Estimates, from a fitted model

For each compound: ML-estimated direct bandgap [eV]; ML-estimated band gap [electron volts]
K2NdAg3S4 = 2.4 2.10
Cl3N = 3.8 3.74
Yb2Tl3Ag3Se6 = 0.73 0.93
Ag2Ge2Pb3Se8 = 1.3 1.20
GaH6SeCl3O2 = 5.1 4.60
ZnBi2Se4 = 1.0 0.79
Ge0.32Sn0.68Se = 1.0 0.92
SrDyAgSe3 = 2.4 2.14
PdPb2Cl6 = 2.6 2.05
Al4GeO4 = 3.2 2.95
(CH3OH3)3Bi2I9 = 2.3 1.57
Cu3Te4P = 0.8 0.74
IrTa3O10 = 1.2 1.54
BiS0.39Se0.61I = 1.4 1.32
HfTi2Se6 = 0.53 0.18
Hf0.1C2.9N1.29 = 2.9 2.80
In2CaSe4 = 2.5 2.16
Ca2.75Sm0.25Se4 = 1.9 1.75
Li2NbO3 = 1.1 0.95
Pb0.5Sr0.5Ti0.99Mn0.01O3 = 3.5 3.23
Ho2Al10SnC10 = 2.0 1.37
RbBaAsS4 = 3.0 2.93
La0.81Bi1.19S3 = 1.5 1.09
Sr7HfMn4Bi8O25 = 2.4 2.21
SrTbCuS3 = 2.6 2.43
Zn3SbN = 0.76 0.54
CaCu3Ti4Se12 = 0.38 0.19
YbCs3P2 = 1.1 1.19
IrGe3P3 = 1.6 1.30
Ca2Hg5Cl2O6 = 2.8 2.59
Mn(BrO3)2 = 3.1 2.60